Machine-learning estimates, not calculations

Calculations on the (Ba_{Hf}–O_{Hf}) defect complex in baddeleyite-type HfO2 with ML-HSE yield a binding energy (positive if they attract) (Ba_Hf(0) + O_Hf(+1) → Ba_Hf–O_Hf(+1)) of 1.98 eV.
With ML-HSE, we obtain for the (N_{O}–Ta_{In}) defect complex in c-In2O3 a binding energy (positive if they attract) (N_O(+1) + Ta_In(+2) → N_O–Ta_In(+3)) of -0.27 eV.
Calculations on Cu on Zr's site next to In on Zr's site in monoclinic ZrO2 (P21/c) with ML-estimated HSE yield a binding energy (positive if they attract) (between neutral defects) of 0.99 eV.
Calculations on the (N_{Si}–Si_{i}) defect complex in Si-I with ML-estimated HSE yield a binding energy (positive if they attract) (between neutral defects) of 3.06 eV.
Calculations on the (Sc_{In}–Li_{i}) defect complex in CuAu-I ordered In0.5Ga0.5As (ordered alloy structure) with estimated HSE yield a binding energy (positive if they attract) (Sc_In(0) + Li_i(+1) → Sc_In–Li_i(+1)) of 0 eV.
With surrogate HSE, we obtain for the (La_{Zr}–Zn_{Zr}) defect complex in monoclinic ordered Hf0.5Zr0.5O2 (Pc) (ordered alloy structure) a binding energy (positive if they attract) (Fermi level at the conduction band's bottom) of -0.18 eV.
With ML-estimated HSE, we obtain for the (Nb_{In}–Sn_{In}) defect complex in zinc-blende InP a binding energy (positive if they attract) (Nb_In(+1) + Sn_In(+1) → Nb_In–Sn_In(+2)) of -0.25 eV.
Calculations on the (C_{N}–Cu_{i}) defect complex in wurtzite GaN (P6_3mc) with estimated HSE yield a binding energy (positive if they attract) (C_N(0) + Cu_i(+1) → C_N–Cu_i(+1)) of 1.3 eV.
With estimated HSE, we obtain for the (N_{O}–Ti_{i}) defect complex in antiferrodistortive O3SrTi a binding energy (positive if they attract) (N_O(+4) + Ti_i(+4) → N_O–Ti_i(+8)) of -0.65 eV.
With ML-estimated HSE, we obtain for the (B_{Si}–Bi_{C}) defect complex in 3C-CSi a binding energy (positive if they attract) (between neutral defects) of 3.85 eV.
With estimated HSE, we obtain for the (As_{O}–Li_{Zn}) defect complex in wurtzite OZn a binding energy (positive if they attract) (As_O(+3) + Li_Zn(0) + h⁺ → As_O–Li_Zn(+4)) of 4.04 eV.
Calculations on the (F_{i}–Ni_{i}) defect complex in α-Ge with ML-HSE yield a binding energy (positive if they attract) (Fermi level at the valence band's top) of 0.21 eV.
With ML-estimated HSE, we obtain for Hf on Mo's site next to a vacancy of Mo in 2H-MoS2 (P63/mmc) a binding energy (positive if they attract) (Hf_Mo(-1) + v_Mo(-1) → Hf_Mo–v_Mo(-2)) of 0.84 eV.
Calculations on P on Ga's site next to interstitial K in β-Ga2O3 (C2/m) with ML-estimated HSE yield a binding energy (positive if they attract) (between neutral defects) of 0.33 eV.
Calculations on the (V_{Ge}–Na_{i}) defect complex in hexagonal GeO2 with ML-predicted HSE yield a binding energy (positive if they attract) (v_Ge(-4) + Na_i(+1) → v_Ge–Na_i(-3)) of 4.85 eV.
Calculations on the (Sr_{Ga}–V_{In}) defect complex in monoclinic GaInO4Zn (P2/m) (ordered alloy structure) with ML-predicted HSE yield a binding energy (positive if they attract) (Sr_Ga(-1) + v_In(-2) → Sr_Ga–v_In(-3)) of 0.17 eV.